{"compound": "Ti₃NaCs₂F₁₂", "space_group": "R3̄m", "method": "ML-r2SCAN+U", "ΔE_f [eV atom⁻¹]": -3.55}
{"compound": "PbNa₂S₂", "space_group": "P3̄", "method": "ML-DFT (r2SCAN)", "m_e* [m_e]": 0.49}
{"compound": "TiCuNaS₃", "space_group": "Pnma", "system": "T = 300 K", "method": "ML-DFT (r2SCAN)", "isotopically pure lattice thermal conductivity [W/m-K]": 1.89}
{"compound": "CoZrFeNi glass (atomic ratio Co:Zr:Fe:Ni = 67:20:8:5)", "method": "ML-DFT (r2SCAN)", "remark": "a learned potential made the glass; the modulus is about 15% above a fully relaxed glass's", "Young's modulus of elasticity [GPa]": 134}